Surrogate-model predictions

| Crystal | Space group | System | Theory | Result |
|---|---|---|---|---|
| diamond cubic Si | - | complex of a substitutional gallium dopant and a substitutional boron dopant (Ga_Si–B_Si) | ML-estimated hybrid DFT (HSE06) | pairing energy (B_Si (q = -1) + Ga_Si (q = -1) + 2 h⁺ ⇌ (B_Si–Ga_Si) (q = 0), positive = bound) 0.2 eV |
| monoclinic ZrO2 | P21/c | Be on Zr's site next to Ge on Zr's site | ML-estimated hybrid DFT (HSE06) | pairing energy (Be_Zr (q = -2) + Ge_Zr (q = -2) ⇌ (Be_Zr–Ge_Zr) (q = -4), positive = bound) -0.17 eV |
| beta-CSi | - | complex of a palladium-on-silicon substitution and a boron-on-carbon substitution (Pd_Si–B_C) | estimated hybrid DFT (HSE06) | pairing energy (E_F at the VBM, positive = bound) 1.7 eV |
| HfO2 | Pca21 | La on Hf's site next to Mo on Hf's site | surrogate hybrid DFT (HSE06) | pairing energy (La_Hf (q = -1) + Mo_Hf (q = -6) ⇌ (La_Hf–Mo_Hf) (q = -7), positive = bound) -0.39 eV |
| cassiterite (O2Sn) | - | complex of a zinc-on-tin substitution and a calcium-on-tin substitution (Zn_Sn–Ca_Sn) | ML-estimated hybrid DFT (HSE06) | pairing energy (Ca_Sn (q = 0) + Zn_Sn (q = +1) ⇌ (Ca_Sn–Zn_Sn) (q = +1), positive = bound) 1.41 eV |
| sinoite (N2OSi2) | - | complex of sodium at an interstitial site and a sulfur-on-oxygen substitution (Na_i–S_O) | ML-estimated hybrid DFT (HSE06) | pairing energy (S_O (q = 0) + Na_i (q = +1) ⇌ (S_O–Na_i) (q = +1), positive = bound) 0.24 eV |
| wurtzite GaN | - | complex of lithium at an interstitial site and fluorine at an interstitial site (Li_i–F_i) | estimated hybrid DFT (HSE06) | pairing energy (F_i (q = +1) + Li_i (q = +1) ⇌ (F_i–Li_i) (q = +2), positive = bound) 0.01 eV |
| alpha-quartz GeO2 | P3121 | vacancy of O next to interstitial Cu | ML-predicted hybrid DFT (HSE06) | pairing energy (V_O (q = 0) + Cu_i (q = +1) ⇌ (V_O–Cu_i) (q = +1), positive = bound) 0.67 eV |
| cubic In2O3 | - | complex of potassium at an interstitial site and a nitrogen-on-oxygen substitution (K_i–N_O) | ML-estimated hybrid DFT (HSE06) | pairing energy (neutral pair from neutral constituents, positive = bound) 1.18 eV |
| α-Al2O3 | R-3c | complex of a niobium-on-aluminum substitution and a sodium-on-aluminum substitution (Nb_Al–Na_Al) | ML-estimated hybrid DFT (HSE06) | pairing energy (Na_Al (q = -2) + Nb_Al (q = +2) ⇌ (Na_Al–Nb_Al) (q = 0), positive = bound) 2.1 eV |
| monoclinic Ga2O3 | - | complex of a phosphorus-on-oxygen substitution and a phosphorus-on-gallium substitution (P_O–P_Ga) | estimated hybrid DFT (HSE06) | pairing energy (P_Ga (q = +2) + P_O (q = +1) ⇌ (P_Ga–P_O) (q = +3), positive = bound) -0.04 eV |
| zircon (O4SiZr) | - | complex of nitrogen at an interstitial site and nitrogen at an interstitial site (N_i–N_i) | surrogate hybrid DFT (HSE06) | pairing energy (N_i (q = -2) + N_i (q = -1) ⇌ (N_i–N_i) (q = -3), positive = bound) -0.12 eV |
| fluorite CaF2 | - | complex of vanadium at an interstitial site and potassium at an interstitial site | ML-estimated hybrid DFT (HSE06) | pairing energy (K_i (q = +1) + vanadium_i (q = +2) ⇌ (K_i–vanadium_i) (q = +3), positive = bound) -0.79 eV |
| anatase TiO2 | I41/amd | Al on Ti's site next to Mn on Ti's site | ML-estimated hybrid DFT (HSE06) | pairing energy (Al_Ti (q = -1) + Mn_Ti (q = +2) ⇌ (Al_Ti–Mn_Ti) (q = +1), positive = bound) 0.36 eV |
| α-quartz O2Si | P3_221 | complex of sodium at an interstitial site and a silver-on-silicon substitution (Na_i–Ag_Si) | ML-predicted hybrid DFT (HSE06) | pairing energy (Ag_Si (q = -3) + Na_i (q = +1) ⇌ (Ag_Si–Na_i) (q = -2), positive = bound) 3.15 eV |
| C | Fd-3m | Mg on C's site next to interstitial Ni | estimated hybrid DFT (HSE06) | pairing energy (neutral pair from neutral constituents, positive = bound) 4.33 eV |
| sphalerite SeZn | - | complex of a selenium-site vacancy and a sodium-on-zinc substitution (V_Se–Na_Zn) | ML-estimated hybrid DFT (HSE06) | pairing energy (Na_Zn (q = -1) + V_Se (q = +2) ⇌ (Na_Zn–V_Se) (q = +1), positive = bound) 1.22 eV |
| wurtzite AlN | P63mc | Ga on Al's site next to interstitial Cr | estimated hybrid DFT (HSE06) | pairing energy (Ga_Al (q = 0) + Cr_i (q = +1) ⇌ (Ga_Al–Cr_i) (q = +1), positive = bound) 0.08 eV |
| rock-salt MgO | - | complex of a zirconium-on-magnesium substitution and a rhenium-on-magnesium substitution (Zr_Mg–Re_Mg) | surrogate hybrid DFT (HSE06) | pairing energy (Re_Mg (q = +1) + Zr_Mg (q = +2) ⇌ (Re_Mg–Zr_Mg) (q = +3), positive = bound) -0.68 eV |
| c-AsB | - | complex of hydrogen at an interstitial site and an oxygen-on-arsenic substitution (H_i–O_As) | ML-estimated hybrid DFT (HSE06) | pairing energy (O_As (q = +1) + H_i (q = 0) ⇌ (O_As–H_i) (q = +1), positive = bound) 1.88 eV |
| beta-N4Si3 | - | complex of an oxygen-on-nitrogen substitution and a niobium-on-silicon substitution (O_N–Nb_Si) | ML-hybrid DFT (HSE06) | pairing energy (Nb_Si (q = 0) + O_N (q = +1) ⇌ (Nb_Si–O_N) (q = +1), positive = bound) 0.63 eV |
| zinc-blende CdTe | F-43m | complex of a germanium-on-cadmium substitution and a gallium-on-cadmium substitution (Ge_Cd–Ga_Cd) | ML-hybrid DFT (HSE06) | pairing energy (Ga_Cd (q = +1) + Ge_Cd (q = 0) ⇌ (Ga_Cd–Ge_Cd) (q = +1), positive = bound) 0.17 eV |
| zinc-blende InP | F-43m | Zr on In's site next to interstitial Fe | ML-hybrid DFT (HSE06) | pairing energy (E_F at midgap, positive = bound) -0.18 eV |
| 2H-S2W | P6_3/mmc | complex of a zirconium-on-tungsten substitution and a manganese-on-tungsten substitution (Zr_W–Mn_W) | surrogate hybrid DFT (HSE06) | pairing energy (neutral pair from neutral constituents, positive = bound) 0.88 eV |
| InGaZnO4 | P2/m | Ba on In's site next to Sr on Zn's site, an ordered alloy | ML-hybrid DFT (HSE06) | pairing energy (Ba_In (q = 0) + Sr_Zn (q = 0) ⇌ (Ba_In–Sr_Zn) (q = 0), positive = bound) 0.15 eV |
| diamond-cubic Ge | - | complex of iron at an interstitial site and a substitutional arsenic dopant (Fe_i–As_Ge) | ML-hybrid DFT (HSE06) | pairing energy (As_Ge (q = +1) + Fe_i (q = +1) ⇌ (As_Ge–Fe_i) (q = +2), positive = bound) -0.28 eV |
| wurtzite OZn | - | complex of a tellurium-on-oxygen substitution and a calcium-on-zinc substitution (Te_O–Ca_Zn) | ML-estimated hybrid DFT (HSE06) | pairing energy (neutral pair from neutral constituents, positive = bound) -0.1 eV |
| HfZrO4 | Pc | Sc on Hf's site next to Ti on Zr's site, an ordered alloy | ML-estimated hybrid DFT (HSE06) | pairing energy (Sc_Hf (q = -1) + Ti_Zr (q = 0) ⇌ (Sc_Hf–Ti_Zr) (q = -1), positive = bound) 0.09 eV |
| ZnTe | F-43m | Hf on Zn's site next to Ti on Zn's site | ML-estimated hybrid DFT (HSE06) | pairing energy (neutral pair from neutral constituents, positive = bound) 0.2 eV |
| zinc-blende GaSb | F-43m | complex of a selenium-on-antimony substitution and a lithium-on-gallium substitution (Se_Sb–Li_Ga) | surrogate hybrid DFT (HSE06) | pairing energy (Li_Ga (q = -2) + Se_Sb (q = +1) ⇌ (Li_Ga–Se_Sb) (q = -1), positive = bound) 0.96 eV |
| 2H-MoS2 | P6_3/mmc | complex of a lanthanum-on-molybdenum substitution and a germanium-on-molybdenum substitution (La_Mo–Ge_Mo) | estimated hybrid DFT (HSE06) | pairing energy (Ge_Mo (q = -1) + La_Mo (q = -1) ⇌ (Ge_Mo–La_Mo) (q = -2), positive = bound) 0.12 eV |
| zinc-blende GaAs | F-43m | Hf on Ga's site next to Si on Ga's site | ML-predicted hybrid DFT (HSE06) | pairing energy (neutral pair from neutral constituents, positive = bound) -0.22 eV |